# Values estimated by a neural network for real and hypothetical materials

ML-DFT (r2SCAN) gives monoclinic Lu₆C₂O₂N (112̄) [C2/m, no. 12] a workfunction of 2.55 eV.